Within ML-r²SCAN, Pt with Bi in solid solution (400 K) is found to have a free energy of grain boundary segregation of -0.76 eV.
CdSe (000-1) contacted by ZrNi was studied in ML-r²SCAN, where its specific interfacial energy equals -0.46 J m⁻².
GaN (10-10) contacted by Ni2In3 was studied in ML-r²SCAN with HSE06 band edges (remark: this method failed a lab check), where its Schottky barrier to the conduction band equals 1.27 eV.
Mg2AgN in Cmcm was studied in ML-r²SCAN, where its formation enthalpy equals -0.51 eV/atom.